Q: What does ML-HSEsol give for Ba3PtHfSe2S4 [P212121]?
A: The predicted band gap is 2.53 eV.

Q: What does ML-r2SCAN give for ScY (1 1 0) [Pm-3m]?
A: The work function is 3.40 eV.

Task: estimate the ML-r²SCAN+rVV10 with HSE06 band edges result for the Sb_{Sn} defect in Sn2Zr3Se8 [C2/m] (remark: further charges may be stable).
Answer: transition level above valence band (+1/0) 0.87 eV

Task: estimate the ML-r²SCAN with hybrid band edges result for the Y0.9Be0.1O2.01N0.22–1L WSe2 interface (remark: a learned potential made the glass; this method failed a lab check).
Answer: electron barrier 2.22 eV

Task: estimate the ML-r2SCAN result for a VPd2/Si (001) Schottky contact, with Ga segregation.
Answer: interface energy -0.45 J/m²

Task: estimate the ML-r2SCAN result for FeYTbBaO7 [Cm].
Answer: electronic permittivity 5.21

Q: What does ML-r²SCAN+rVV10 give for the neutral V_{Ba} defect in BiBaSe2F [P4/nmm] (Ba-rich)?
A: The formation energy is 7.99 eV.

Task: estimate the ML-r2SCAN result for a-Fe68W6B26 (at.%) (remark: a learned potential made the glass; the modulus is about 15% above a fully relaxed glass's).
Answer: Young's modulus 196 GPa